Surrogate-model predictions

Compound & Method & Remark & Work per unit area to separate the interface into two free surfaces [J m⁻²] \\
\hline
Fd-3m MgCu2(100) on P21/m TiS3(001) & ML-estimated r²SCAN+rVV10 & this method failed a lab check: work of separation & 1.2 \\
Fm-3m ZrC(100) on C2/m TaSb2(001) & ML-estimated r²SCAN+rVV10 & - & 2.9 \\
Pm-3m PrCd(110) on F-43m TmNiSb(110) & ML-estimated r²SCAN+rVV10 & this method failed a lab check: work of separation & 2 \\
Mo (100) (Im-3m)/V3B4 (110) (Immm) junction & ML-estimated r²SCAN+rVV10 & - & 5.4 \\
I4/mmm In(110) on I4/mmm OsAl2(001) & ML-estimated r²SCAN+rVV10 & this method failed a lab check: work of separation & 1.6 \\
Fm-3m HfO2(111) on P63mc GaN(10-10) & ML-estimated r²SCAN+rVV10 & - & 1.8 \\
Be (10-11) (P63/mmc)/TaNi2 (001) (I4/mmm) junction & ML-estimated r²SCAN+rVV10 & - & 4.3 \\
Ho (10-10) (P63/mmc)/Cr5B3 (001) (I4/mcm) junction & ML-estimated r²SCAN+rVV10 & - & 4.3 \\
Pmc21 AlGaN2(100) [wurtzite (11-20)] on Pbcn BiVO4(010) & ML-estimated r²SCAN+rVV10 & - & 2.2 \\
LaRh (010) (Cmcm)/Ti2O (01-11) (P-3m1) junction & ML-estimated r²SCAN+rVV10 & - & 2.1 \\
Fm-3m PrH2(111) on Fm-3m CoSi2(110) & ML-estimated r²SCAN+rVV10 & - & 2.3 \\
TaN (11-20) (P-62m)/TbTe (100) (Fm-3m) junction & ML-estimated r²SCAN+rVV10 & - & 1.6 \\